Surrogate-model predictions

| crystal | case | method | binding energy (positive if they attract) (Ge_Al(-1) + Mo_Al(-1) → Ge_Al–Mo_Al(-2)) [eV] |
|---|---|---|---|
| alpha-Al2O3 | Mo on the Al sublattice with one Ge atom in place of a host Al atom as its nearest neighbour | ML-estimated HSE06 | 0.15 |